The numbers that follow are not calculations or measurements: all are machine-learned estimates of what the specified method would give. Some random noise has been added.

For the E_b for neutral defects (isolated defects minus complex) of the vacancy–zirconium complex (V_O–Zrᵢ) in Si₂N₂O (disilicon dinitride oxide) (No. 36), surrogate HSE06 yields about 3.0 eV.
Within the surrogate r2SCAN approximation, the segregation energy per dopant atom for interstitial Ti at the buried interface of palladium-covered silicon (001) (remark: an idealized interface) takes the value -1.6 eV.
Next is the Ag-Mn pair (Ag$_\text{Ge}$–Mn$_\text{i}$) in zinc-blende Si$_{0.5}$Ge$_{0.5}$ (ordered alloy phase), where surrogate HSE06 puts the binding energy (positive if they attract) (between neutral defects) at 1.7 eV.
Modelling the vacancy–Sr complex (V$_{Ge}$–Sr$_{Si}$) in zinc-blende Si$_{0.5}$Ge$_{0.5}$ (ordered arrangement of the alloy atoms) with surrogate HSE06, one finds that the complex binding energy (positive if bound) for neutral pair from neutral constituents is 2.7 eV.
Surrogate HSE06 puts the binding energy (positive if they attract) (between neutral defects) for Sb on N's site next to Si on Ga's site in wurtzite GaN (P63mc) at 0.69 eV.
Checked the surrogate HSE06 binding energy (positive if they attract) (between neutral defects) for Mg on Si's site next to interstitial Sc in zinc-blende SiGe (F-43m, an ordered alloy) and got 2.34 eV.
Method: surrogate HSE06; property: binding energy (positive if they attract) (between neutral defects); structure: a complex of a Te substitutional and a Zn substitutional in Ge; value: 2.3 eV.
In surrogate HSE06, the interstitial binding energy (relative to the existing neutral cluster and a distant neutral interstitial, positive if bound) associated with the complex formed when a single Ta interstitial joins a vacancy with three Sn on neighbouring lattice sites in elemental silicon-I is about 2.5 eV.
Next is a complex of a Zn interstitial defect and Cd on the Ge site in zinc blende SiGe (alloy with ordered site occupancy), where surrogate HSE06 puts the pair binding energy (neutral defects, isolated defects minus complex) at about 2.1 eV.
Entry for interstitial Zr at the Ni3Sb/silicon (001) interface (remark: an idealized interface): surrogate r2SCAN interface segregation energy = about -2.0 eV.
